Machine-learning estimates:

crystalline Mo3Ta on amorphous HfO2 / ML-DFT-r2SCAN (remark: a learned potential made the glass; this method failed a lab check) / effective workfunction Φ_eff: 3.91 eV
Co3Zr/a-ZrO2, with 7 O/nm² at the interface / ML-DFT-r2SCAN (remark: a learned potential made the glass; this method failed a lab check) / effective workfunction Φ_eff: 4.19 eV
MgV on amorphous Al2O3 / ML-DFT-r2SCAN (remark: a learned potential made the glass; this method failed a lab check) / effective workfunction Φ_eff: 3.41 eV
Nb3Ti/a-HfO2 / ML-DFT-r2SCAN (remark: a learned potential made the glass; this method failed a lab check) / effective workfunction Φ_eff: 3.69 eV
Lu3Ti/a-Al2O3, with 7 O/nm² at the interface / ML-DFT-r2SCAN (remark: a learned potential made the glass; this method failed a lab check) / effective workfunction Φ_eff: 3.14 eV
crystalline IrMo/a-ZrO2 / ML-DFT-r2SCAN (remark: a learned potential made the glass; this method failed a lab check) / effective workfunction Φ_eff: 4.37 eV
largely disordered TcRu/a-ZrO2, with 7 O/nm² at the interface / ML-DFT-r2SCAN (remark: a learned potential made the glass; this method failed a lab check) / effective workfunction Φ_eff: 5.12 eV
Cd3Al/a-Al2O3, with 7 O/nm² at the interface / ML-DFT-r2SCAN (remark: a learned potential made the glass; this method failed a lab check) / effective workfunction Φ_eff: 4.67 eV
crystalline HfTiC2 on amorphous ZrO2 / ML-DFT-r2SCAN (remark: a learned potential made the glass; this method failed a lab check) / effective workfunction Φ_eff: 4.59 eV
CoTc/a-ZrO2 / ML-DFT-r2SCAN (remark: a learned potential made the glass; this method failed a lab check) / effective workfunction Φ_eff: 4.33 eV
CaZr/a-Al2O3, with 4.5 O/nm² at the interface / ML-DFT-r2SCAN (remark: a learned potential made the glass; this method failed a lab check) / effective workfunction Φ_eff: 3.22 eV
Mo3Re/a-ZrO2 / ML-DFT-r2SCAN (remark: a learned potential made the glass; this method failed a lab check) / effective workfunction Φ_eff: 4.03 eV
Ca3Ga/a-Al2O3 / ML-DFT-r2SCAN (remark: a learned potential made the glass; this method failed a lab check) / effective workfunction Φ_eff: 3.24 eV
largely disordered ReTl/a-HfO2, with 4.5 O/nm² at the interface / ML-DFT-r2SCAN (remark: a learned potential made the glass; this method failed a lab check) / effective workfunction Φ_eff: 4.72 eV
largely disordered NiTa/a-HfO2 / ML-DFT-r2SCAN (remark: a learned potential made the glass; this method failed a lab check) / effective workfunction Φ_eff: 3.90 eV
crystalline Au3ZrN4/a-Al2O3, with 4.5 O/nm² at the interface / ML-DFT-r2SCAN (remark: a learned potential made the glass; this method failed a lab check) / effective workfunction Φ_eff: 5.02 eV
Hf3Cu on amorphous HfO2 with 4.5 O/nm² between them / ML-DFT-r2SCAN (remark: a learned potential made the glass; this method failed a lab check) / effective workfunction Φ_eff: 3.57 eV
ZrAg/a-HfO2 / ML-DFT-r2SCAN (remark: a learned potential made the glass; this method failed a lab check) / effective workfunction Φ_eff: 3.59 eV
Cd3Bi/a-ZrO2 / ML-DFT-r2SCAN (remark: a learned potential made the glass; this method failed a lab check) / effective workfunction Φ_eff: 4.01 eV
crystalline MoCoC2/a-HfO2, with 4.5 O/nm² at the interface / ML-DFT-r2SCAN (remark: a learned potential made the glass; this method failed a lab check) / effective workfunction Φ_eff: 4.40 eV
Y3Pt/a-Al2O3, with 2 O/nm² at the interface / ML-DFT-r2SCAN (remark: a learned potential made the glass; this method failed a lab check) / effective workfunction Φ_eff: 3.32 eV
crystalline CaC/a-ZrO2 / ML-DFT-r2SCAN (remark: a learned potential made the glass; this method failed a lab check) / effective workfunction Φ_eff: 3.56 eV
largely disordered Ba3Al/a-Al2O3, with 4.5 O/nm² at the interface / ML-DFT-r2SCAN (remark: a learned potential made the glass; this method failed a lab check) / effective workfunction Φ_eff: 2.99 eV
Ru3Tl/a-HfO2, with 7 O/nm² at the interface / ML-DFT-r2SCAN (remark: a learned potential made the glass; this method failed a lab check) / effective workfunction Φ_eff: 5.19 eV
crystalline PtTa on amorphous ZrO2 with 7 O/nm² between them / ML-DFT-r2SCAN (remark: a learned potential made the glass; this method failed a lab check) / effective workfunction Φ_eff: 4.56 eV
Nb3Hf on amorphous Al2O3 / ML-DFT-r2SCAN (remark: a learned potential made the glass; this method failed a lab check) / effective workfunction Φ_eff: 3.78 eV
Sn3Cr/a-Al2O3 / ML-DFT-r2SCAN (remark: a learned potential made the glass; this method failed a lab check) / effective workfunction Φ_eff: 4.25 eV
BaTi/a-HfO2, with 2 O/nm² at the interface / ML-DFT-r2SCAN (remark: a learned potential made the glass; this method failed a lab check) / effective workfunction Φ_eff: 3.27 eV
largely disordered Sr on amorphous Al2O3 / ML-DFT-r2SCAN (remark: a learned potential made the glass; this method failed a lab check) / effective workfunction Φ_eff: 3.17 eV
Au3La/a-ZrO2 / ML-DFT-r2SCAN (remark: a learned potential made the glass; this method failed a lab check) / effective workfunction Φ_eff: 3.76 eV
crystalline Zr3TaC4 on amorphous Al2O3 / ML-DFT-r2SCAN (remark: a learned potential made the glass; this method failed a lab check) / effective workfunction Φ_eff: 4.02 eV
Nb3Sc/a-HfSiO4 / ML-DFT-r2SCAN (remark: a learned potential made the glass; this method failed a lab check) / effective workfunction Φ_eff: 3.84 eV